Task: estimate the ML model of the study of adsorption in HSE06 (starting from r²SCAN's structures) result for the (010) surface of Sr$_{13}$Pt$_{2}$ [P$\bar{1}$].
Answer: adsorption energy E$_{ads}$ of CO calculated with the HSE06 hybrid functional -1.27 eV

Q: What does ML-r²SCAN give for Zn2PbS4 [I-42m]?
A: The shear elastic modulus is 21.5 GPa.

Task: estimate the ML-r²SCAN result for Au7In3 [P-3c1].
Answer: intraband plasma frequency 6.58 eV

Q: What does ML-HSE06 + SOC give for Ga$_{0.875}$Al$_{0.125}$P/In$_{0.0625}$Al$_{0.9375}$As$_{0.5625}$P$_{0.4375}$ on GaP(001) (remark: this method failed a lab check)?
A: The valence band offset (Al$_{0.125}$Ga$_{0.875}$P relative to In$_{0.0625}$Al$_{0.9375}$As$_{0.5625}$P$_{0.4375}$) is 0.00 eV.